Output of a DFT surrogate for materials that may not exist

Crystal, Symmetry, Case, Method, Result
BiSb₂Y₃, P3̄m1, (101̄0) surface, ML-r2SCAN+rVV10, isotropic surface stress f (tensile positive) 0.13 N/m
Ba2Mn3Zn4Ge3O15, R3c, -, ML-r2SCAN+U and HSE06, maximum d33 over all directions 3.4 pC/N
GaMnO₆Sr₂, Fm3̄m, -, ML-r²SCAN, reflectance (λ = 550 nm) 13.1 %
O₅Pr₂SrZn, I4/mcm, -, ML-r²SCAN, energy offset of the second conduction band from the first 0.68 eV
ScZn₆Zr₂, P6/mmm, -, ML-r²SCAN, mean sound speed 3.56 km s⁻¹
InGeAl2, P4/mmm, -, ML-r2SCAN+rVV10, imaginary part of the interband dielectric function at 1 eV 55.9
BeO₄Rh₂, Pnma, -, ML-r2SCAN+rVV10, volume 9.45 A^3/atom
Br₂₇Cd₁₃Cl₆Rh₃, C2/m, -, ML-r2SCAN + spin-orbit coupling, k-linear conduction-band spin-splitting coefficient 0.0000 eV Å